- GdYV$_{2}$O$_{8}$ (I$\bar{4}$m2): ML-r2SCAN meta-GGA μ$_{0M}$ 0.49 T